Surrogate-model predictions for known or invented materials (not calculations)

CaRu electrode on SiO₂ by ML-DFT-r2SCAN (remark: a learned potential made the glass) -> work of separation W_sep without relaxation 2.09 J/m2
CaYHf₂N₄ (space group R3̄m, no. 166) by ML-DFT-HSE06 -> predicted band gap E_g 0.00 eV
Mo (space group Im-3m), dilute Sb solute by ML-DFT-r2SCAN -> solution energy referenced to the solute's elemental chemical potential 0.73 eV
RbPaCl₁₄ (space group P1, no. 1) by ML-DFT-HSE06 -> predicted band gap E_g 3.20 eV
PuCdTl (space group P6₃/mmc, no. 194) by ML-DFT-PBEsol -> resistivity ρ at 300 K 90 uOhm cm
F-43m VFeSb(110) on Fm-3m Mg2Ge(111) by ML-r2SCAN+rVV10 with HSE06 band edges -> valence band offset ΔE_v (positive if lower in Mg₂Ge) -0.23 eV
BaIrO₃ (barium iridate) (space group P6₃/mmc, no. 194), (101̄3) slab by ML-r2SCAN+rVV10 -> surface energy per unit area 1.29 J/m2
non-crystalline Hf₁₂.₅B₉.₇Ta₇.₃Sc₅.₂O₆₅.₄ by ML-r2SCAN with HSE06's shift (remark: a learned potential made the glass; this method failed a lab check) -> predicted Tauc gap energy E_T 5.11 eV
RbSn₃As₃ (space group Pnma, no. 62), C_As defect, in the growth environment that most promotes this defect by ML-r2SCAN+rVV10 with HSE06 band edges (remark: further charges may be stable) -> energy of defect formation with the Fermi level at the gap centre 2.61 eV
NiSb₂ contact to InP(100) by ML-r2SCAN with HSE06 band edges (remark: this method failed a lab check) -> E_c − E_F at the interface 0.50 eV
C₁₆H₁₅N₃O (space group P1̄, no. 2) by ML-r2SCAN+U and HSE06 -> static dielectric constant κ 3.93
CsRb₅Te₃ (space group Pnma, no. 62) by ML-DFT-r2SCAN -> m_e* 0.29 mₑ
Zn₀.₆Sc₀.₄O₁.₂/1L MoS₂ stack by ML-r2SCAN with hybrid band edges (remark: a learned potential made the glass; this method failed a lab check) -> conduction band offset (CBO, Zn₀.₆Sc₀.₄O₁.₂ minus MoS₂) 1.72 eV
PbBiCrTiO₆ (space group R3, no. 146) by ML-r2SCAN+U -> compression modulus 131 GPa
Mg₃Al₂SeS₅ (space group R3, no. 146) by ML-DFT-r2SCAN -> high-frequency dielectric constant 4.03
Pd4TlAs2 (space group R-3m), (0001) surface by ML-DFT-r2SCAN -> workfunction 4.07 eV
Ca₂MoO₅ (space group Pnma, no. 62) by ML-DFT-HSE06 -> predicted band gap E_g 3.59 eV
La₂PtGa₃ (space group Pmm2, no. 25) by ML-DFT-r2SCAN -> plasma frequency 3.25 eV
SnTeS(100) slab (space group P2₁/c, no. 14), from the bulk band edges by ML-r2SCAN+rVV10 -> ionization energy 5.60 eV
trigonal GeO₂(101̄0) with a tetragonal SrAu₂O₄(112) overlayer by ML-r2SCAN+rVV10 (remark: this method failed a lab check) -> W_sep 2.50 J/m2
SrLaSbTe (space group R3m), Pt on Sr's site by ML-r2SCAN+rVV10 with HSE06 band edges (remark: further charges may be stable) -> E(1+/0) - E_VBM 0.09 eV
SrLa₂Co₂O₇ (space group I4/mmm, no. 139) by ML-r2SCAN+U -> formation enthalpy -2.65 eV atom⁻¹
SrCaP₂ (space group P6̄2m, no. 189), O_P defect, in the growth environment that most promotes this defect by ML-r2SCAN+rVV10 with HSE06 band edges (remark: further charges may be stable) -> energy of defect formation with the Fermi level at the gap centre 1.85 eV
BBa₂O₄(010) slab (space group Cmcm, no. 63) by ML-RPBE -> DFT-RPBE adsorption energy E_ads of N 1.63 eV